Neural-network predictions for materials that may not exist (not calculations):

## Cd(0001) coating on MgAl<sub>2</sub>O<sub>4</sub>(001)
ML-r²SCAN+rVV10 with HSE06 band edges results
φ<sub>Bn</sub>: 3.00 eV

## Cd0.0625Mg0.9375S/Zn0.625Cd0.375Se on GaAs(001)
ML-HSE06 with spin–orbit coupling results
remark: this method failed a lab check
valence-band offset (first layer minus the second layer): -1.61 eV

## interface of Al<sub>0.625</sub>Ga<sub>0.375</sub>As<sub>0.5</sub>P<sub>0.5</sub> with Al<sub>0.125</sub>In<sub>0.875</sub>As<sub>0.75</sub>P<sub>0.25</sub>, coherently strained to (001)-oriented GaSb
ML-HSE06 with spin–orbit coupling results
remark: this method failed a lab check
conduction-band offset (second layer minus the first layer): -0.33 eV

## Pm-3m MgAu(100) on R3m GeTe(11-20)
ML-r²SCAN+rVV10 with HSE06 band edges results
remark: this method failed a lab check
φ<sub>Bn</sub>: 0.55 eV